Machine-learning estimates, not calculations

compound; method; remark; work of separation [J/m2]
Ti(0001) on a Zr-terminated CaZrO3(010) substrate; surrogate r2SCAN+rVV10; this method failed a lab check: a work of adhesion's change between two substrates; 2.43
HfTe3(001) covered by Cd(0001); surrogate r2SCAN+rVV10; -; 0.63